Estimates for ideal, clean interfaces

We ran ML-predicted r2SCAN+rVV10 on Pbam Ru5Si3(100) on Cmc21 MoP2(010) and found that its separation work is 3.39 J m-2.

When R-3m PtTe(0001) on I41/a SrZnF4(112) is calculated with ML-predicted r2SCAN+rVV10 (remark: this method failed a lab check: work of separation), the separation work is 0.31 J m-2.

When the Ti2O3(11-20)/Cu(110) interface is calculated with ML-predicted r2SCAN+rVV10, the separation work is 1.53 J m-2.

When the Pt(110)/hexagonal ZnS(10-10) interface is calculated with ML-predicted r2SCAN+rVV10 (remark: this method failed a lab check: work of separation), the separation work is 1.81 J m-2.

When the monoclinic MoO2(100)/Pd2Ge(11-21) interface is calculated with ML-predicted r2SCAN+rVV10, the separation work is 1.36 J m-2.

When the LaCuO3(11-20)/cubic GeTe(100) interface is calculated with ML-predicted r2SCAN+rVV10 (remark: this method failed a lab check: work of separation), the separation work is 1.73 J m-2.

When the Cu3Al(100)/NdAlO3(10-11) interface is calculated with ML-predicted r2SCAN+rVV10 (remark: this method failed a lab check: work of separation), the separation work is 1.08 J m-2.

We ran ML-predicted r2SCAN+rVV10 on the NdSb(100)/SiO2(001) [I-42d] interface (remark: this method failed a lab check: work of separation) and found that its separation work is 1.62 J m-2.

We ran ML-predicted r2SCAN+rVV10 on Pm-3m FeCo(110) on P63/mmc Os(10-10) and found that its separation work is 5 J m-2.

We ran ML-predicted r2SCAN+rVV10 on Pm-3m CuAu3(100) on Fd-3m Si(110) (remark: this method failed a lab check: work of separation) and found that its separation work is 2.75 J m-2.

When the Cs(110)/NiAs(10-10) interface is calculated with ML-predicted r2SCAN+rVV10, the separation work is 1.14 J m-2.

We ran ML-predicted r2SCAN+rVV10 on P4/nmm CuMnAs(001) on Pnma Ir3Si4(100) and found that its separation work is 3.39 J m-2.

We ran ML-predicted r2SCAN+rVV10 on the Pd(100)/TiC(100) interface and found that its separation work is 3.03 J m-2.

We ran ML-predicted r2SCAN+rVV10 on the V3Sb(111)/SrGa2Te4(010) interface (remark: this method failed a lab check: work of separation) and found that its separation work is 1.28 J m-2.

We ran ML-predicted r2SCAN+rVV10 on the Hf3Te2(001)/Nb3Sn(110) interface and found that its separation work is 1.64 J m-2.

When the LaSe(100)/Co3O4(100) interface is calculated with ML-predicted r2SCAN+rVV10 (remark: this method failed a lab check: work of separation), the separation work is 3.91 J m-2.